A machine-learned model estimated all of the following values to approximate the stated functional; they are not calculations or measurements. Some random noise has been added.

The predicted pairing energy for neutral pair from neutral constituents (positive = bound) for interstitial vanadium next to interstitial vanadium in diamond-cubic Ge (Fd-3m), using estimated hybrid DFT (HSE06), is 2.21 eV.
Based on estimated DFT (r2SCAN), the segregation energy (final minus initial energy as the dopant leaves the semiconductor interior for the best interface site) for the zinc interstitial located at the Ge(100)/a-Zr<sub>0.8</sub>Sc<sub>0.2</sub>O<sub>1.9</sub> boundary (remark: an idealized interface; a learned potential made the glass) is estimated at -1.9 eV.
For the interface between Co(0001) and X2 oxyorthosilicate-type Y<sub>2</sub>SiO<sub>5</sub>(001) containing 4.1 atoms of fluorine per square nanometre (remark: this method failed a lab check: a work of adhesion's change between two substrates), estimated r2SCAN+rVV10 gives the relaxed interfacial work of separation as 1.1 J/m^2.
We report the estimated DFT (r2SCAN) interface segregation energy for NiSi<sub>2</sub> on Si(110) with chlorine at an interstitial site at the interface (remark: an idealized interface) as about -2.3 eV.
The predicted complex binding energy for neutral pair from neutral constituents (isolated defects minus complex) for an iron interstitial next to a vanadium interstitial in α-Ge, using estimated hybrid DFT (HSE06), is 1.8 eV.
The value we adopt for the estimated hybrid DFT (HSE06) interstitial-to-cluster binding energy of a single P2V defect in diamond-cubic Ge (Fd-3m) after capturing silver at an interstitial site (remark: all defects neutral) is about 3.7 eV.
The estimated r2SCAN+rVV10 value of the work of separation (relaxed separated slabs minus the joined interface, per unit area, with the impurity on its preferred side) for V(110) bonded to orthorhombic perovskite-type LaInO<sub>3</sub>(100) with a sheet density of 4.3e14 oxygen atoms per cm² in between (remark: this method failed a lab check: a work of adhesion's change between two substrates) is 2.73 J/m^2.
Entry for an interstitial copper atom complexed with an interstitial palladium atom (Cu<sub>i</sub>–Pd<sub>i</sub>) in Hf1 O4 Si1 (I4<sub>1</sub>/amd): estimated hybrid DFT (HSE06) binding energy (positive if they attract) (between neutral defects) = 0.8 eV.
For a vacant site bordered by one Be and one S in substitutional positions in diamond cubic Si (Fd-3m), we find the estimated hybrid DFT (HSE06) total complex binding energy (summed formation energies of the neutral constituents minus that of the neutral cluster) to be 4.3 eV.
[estimated DFT (r2SCAN)] The relaxed work of separation for the Nb(110)-on-Ta-terminated TaN(0001) (tungsten carbide type) interface carrying 5.2 atoms of hydrogen per square nanometre (remark: not checked against measurements) is about 4.5 J/m^2.
With the estimated hybrid DFT (HSE06) functional, the binding energy E_b (neutral defects, energy cost of separating the pair) for a nearest-neighbor Mg_Si–O_i pair in zincblende Si0.5Ge0.5 (F-43m, #216, ordered alloy phase) works out to about 0.7 eV.
[estimated DFT (r2SCAN)] The segregation energy (energy change on moving the dopant from inside the semiconductor to its most stable interface site) for chromium at an interstitial site in the interfacial region of Li/Si(100) (remark: an idealized interface) is -0.7 eV.
